The (110) surface of GeSe (I-43d) (from the bulk band edges) was studied in ML-r2SCAN+rVV10, where its conduction band minimum below the vacuum level equals 4.0 eV.
Within ML-r2SCAN shifted to the HSE06 gap, FrCs(Se₂)₂ (C2/m) is found to have an α at 589 nm (direct transitions only) of 4 per μm.
CaS₂O₆F₂ (P1̄) was studied in ML-r2SCAN+rVV10, where its K/G equals 1.7.
Sc₆Hf₅Se (C2/m) was studied in ML-DFT (r2SCAN), where its Fermi velocity vF (rms) equals 1.8 ×10⁵ m/s.